At the ML-DFT (r2SCAN) level, Ca3 Ge2 Si4 Sr9 (space group Pmmm) (remark: without LO-TO splitting) shows a highest optical phonon frequency at Γ of 266 cm^-1.
According to ML-DFT (r2SCAN), C1 Ga1 N3 Si2 Sr1 (space group P3) (remark: without LO-TO splitting) has a highest optical phonon frequency at Γ of 989 cm^-1.
At the ML-DFT (r2SCAN) level, K3Y3Sc4O12 (space group R-3) (remark: without LO-TO splitting) shows a highest optical phonon frequency at Γ of 647 cm^-1.
At the ML-DFT (r2SCAN) level, Co1 Cr4 Hg1 Se8 (space group I4/mmm) (remark: without LO-TO splitting) shows a highest optical phonon frequency at Γ of 283 cm^-1.
At the ML-DFT (r2SCAN) level, ordered Zn0.25Cd0.75S2N2 (space group P-1) (remark: without LO-TO splitting) shows a highest optical phonon frequency at Γ of 1656 cm^-1.
According to ML-DFT (r2SCAN), ScTaPdWO8 (space group I41md) (remark: without LO-TO splitting) has a highest optical phonon frequency at Γ of 883 cm^-1.
At the ML-r2SCANh level, As2 Cu1 In1 Pb1 S9 Sr2 (space group P-1) (remark: without LO-TO splitting) shows a highest optical phonon frequency at Γ of 393 cm^-1.
According to ML-r2SCAN+U, ordered In3Sn0.5Ge2.5O10 (space group Cmm2) (remark: without LO-TO splitting) has a highest optical phonon frequency at Γ of 796 cm^-1.